LiCu7Sb8F48 (space group #225) by ML-DFT-r2SCAN => magnetic polarization J 0.021 T
HfNb2Co10Rh5 (space group #217) by ML-DFT-r2SCAN => magnetic polarization J 0.938 T
Ba2MnRuO6 (space group #12) by ML-r²SCAN+U => magnetic polarization J 0.008 T
Ti2NiZn2 (space group C2/m) by ML-DFT-r2SCAN => magnetic polarization J 0.031 T